Machine-learning estimates, not calculations

We ran ML-predicted r2SCAN on migration of interstitial Cd in SiC in P63mc (4H, charge 0) and found that its kinetic barrier to long-range diffusion is 1.12 eV.

We ran ML-estimated r2SCAN on Co migration by the interstitial mechanism in BN in F-43m (zinc-blende, charge +1) and found that its migration energy is 1.76 eV.

We ran estimated r2SCAN on Fe_i^+1 in Y3Al5O12 (garnet) and found that its energy barrier for diffusion (excluding formation) is 0.49 eV.

We ran ML-predicted HSE06 on the -1 state of the interstitial Bi atom in GaAs in F-43m (zinc-blende) and found that its energy barrier for diffusion (excluding formation) is 1.09 eV.

When K_Mg–V_Mg pair, q = -3 in MgO (rock-salt) is calculated with ML-predicted r2SCAN, the migration barrier is 2.36 eV.

We ran surrogate r2SCAN on Br(i) [+1] in zinc-blende GaP and found that its rate-limiting migration barrier is 1.09 eV.

We ran ML-predicted r2SCAN on the +2 state of mobile interstitial Co in α-Al2O3 and found that its hopping barrier for long-range diffusion is 3.16 eV.

We ran ML-predicted r2SCAN on interstitial silver diffusion in ZrO2 in P42/nmc (tetragonal, charge +1) and found that its long-range migration barrier is 1.64 eV.